{"compound": "Hf3Ta", "space_group": "Pmmn", "method": "ML-r²SCAN", "plasma energy [eV]": 3.97}